Estimates, from a fitted model

# ML-estimated lattice constant c [nm]; ML-estimated mean atomic volume [Å³]; ML-estimated thermal conductivity [W/mK]; ML-estimated Debye temperature Θ_D [K]
Lu0.63Y0.37CuAs2 (lutetium yttrium copper arsenide) (P4/nmm): 0.993 18.23 16.9 244
PdTe0.7Bi0.3 (P63/mmc): 0.842 21.1 11.3 179
BaCl3Si (P4/nmm): 0.944 28.8 0.84 195
Li6MgSe4 (lithium magnesium selenide) (P63mc): 0.736 19.36 3.17 339
TmTe3HO8 (R-3): 1.184 14.27 1.11 267
Pr4Se3NCl3 (P63mc): 0.692 24.7 1.05 227
Ba2KZn2F9 (barium potassium zinc fluoride) (R-3m): 1.641 15.11 1.32 298
Ce-Rh-Al compound CeRhAl3 (I4mm): 1.049 18.72 6.3 321
Zr2OSe (P63/mmc): 1.011 15.96 6.9 362
YbAu4.6Al8Si0.4 (ytterbium gold aluminum silicide) (P4/mmm): 1.079 17.70 21.7 289
Cu6GeO8W (P63mc): 0.882 12.50 1.52 296
BaY0.25Bi0.75FeCuO4.95 (P4mm): 0.977 13.56 2.53 346
Nd6Mg(SnTe7)2 (P63): 0.709 31.6 0.61 187
NaZn4P3 (sodium zinc phosphide) (P4/mmm): 1.049 18.90 2.50 307
Hf0.1Ti1.9O3 (hafnium titanium oxide) (R-3c): 1.479 10.61 4.01 627
Ti3Re2Sb3 (titanium rhenium antimonide) (I4/mcm): 0.596 18.38 6.0 293
Ca3Al12Ir4 (P63/mmc): 0.833 17.07 13.1 394
Ir-Ni compound IrNi (P63/mmc): 0.3800 12.58 70 385
Ca3SmRu2O9 (calcium samarium ruthenium oxide) (P63/mmc): 1.244 12.57 2.43 445
RbEuCo4P4 (rubidium europium cobalt phosphide) (P4/mmm): 1.294 17.31 12.5 301
Sr5S3 (strontium sulfide) (I4/mcm): 1.330 32.5 1.82 238
Ti-Zr compound Ti0.19Zr0.81 (P6/mmm): 0.3841 22.0 16.2 286
Hf-Ir compound Hf3Ir (I-42m): 0.596 19.94 3.36 182
Fe0.25Mn0.25Cd0.15Zn0.1In0.17PSe3 (R-3): 2.104 24.4 1.70 195